At the ML-r²SCAN level, the interface between crystalline WRu and a-HfO2, interfacial oxygen 7 nm⁻² (remark: a learned potential made the glass) shows a W_sep (unrelaxed) of 2.34 J/m^2.
At the ML-r²SCAN level, crystalline NbTaC2 on amorphous HfO2 (remark: a learned potential made the glass) shows a W_sep (unrelaxed) of 1.80 J/m^2.
According to ML-r²SCAN, YZr on amorphous HfO2 (remark: a learned potential made the glass) has a W_sep (unrelaxed) of 3.63 J/m^2.
According to ML-r²SCAN, the interface between Mg3Au and a-SiO2 (remark: a learned potential made the glass) has a W_sep (unrelaxed) of 1.21 J/m^2.
According to ML-r²SCAN, the interface between W3Pd and a-HfSiO4 (remark: a learned potential made the glass) has a W_sep (unrelaxed) of 1.25 J/m^2.
At the ML-r²SCAN level, the interface between RuTi and a-ZrO2, interfacial oxygen 4.5 nm⁻² (remark: a learned potential made the glass) shows a W_sep (unrelaxed) of 3.97 J/m^2.
According to ML-r²SCAN, Pt3Ta on amorphous SiO2 (remark: a learned potential made the glass) has a W_sep (unrelaxed) of 0.63 J/m^2.
At the ML-r²SCAN level, the interface between Cd3Mo and a-Al2O3 (remark: a learned potential made the glass) shows a W_sep (unrelaxed) of 0.59 J/m^2.
At the ML-r²SCAN level, the interface between crystalline MoHf and a-HfO2, interfacial oxygen 2 nm⁻² (remark: a learned potential made the glass) shows a W_sep (unrelaxed) of 3.60 J/m^2.
According to ML-r²SCAN, the interface between Si3Mo and a-Al2O3 (remark: a learned potential made the glass) has a W_sep (unrelaxed) of 1.28 J/m^2.
According to ML-r²SCAN, the interface between Nb3Cr and a-Al2O3, interfacial oxygen 7 nm⁻² (remark: a learned potential made the glass) has a W_sep (unrelaxed) of 2.15 J/m^2.
According to ML-r²SCAN, the interface between crystalline TaZrC2 and a-Al2O3, interfacial oxygen 4.5 nm⁻² (remark: a learned potential made the glass) has a W_sep (unrelaxed) of 2.50 J/m^2.
At the ML-r²SCAN level, crystalline NbTiN2 on amorphous HfO2 with 2 O/nm² between them (remark: a learned potential made the glass) shows a W_sep (unrelaxed) of 3.52 J/m^2.
According to ML-r²SCAN, the interface between crystalline VWC2 and a-HfO2 (remark: a learned potential made the glass) has a W_sep (unrelaxed) of 1.37 J/m^2.
According to ML-r²SCAN, AlTa on amorphous SiO2 (remark: a learned potential made the glass) has a W_sep (unrelaxed) of 1.00 J/m^2.
At the ML-r²SCAN level, the interface between La3Ru and a-Al2O3 (remark: a learned potential made the glass) shows a W_sep (unrelaxed) of 2.77 J/m^2.